Estimated by a model fitted to DFT

ML-predicted r2SCAN predicts that Mg on interstitial sites with charge +2 in 4H-SiC has a migration energy of 2.45 eV.
ML-predicted r2SCAN predicts that P on the O site paired with a O vacancy [-1] in Al2O3 [C2/m] (θ-phase) has a kinetic barrier to long-range diffusion of 4.37 eV.
ML-predicted r2SCAN predicts that interstitial Mn diffusion in ZrO2 [P21/c] (monoclinic, charge +4) has a migration barrier of 2.41 eV.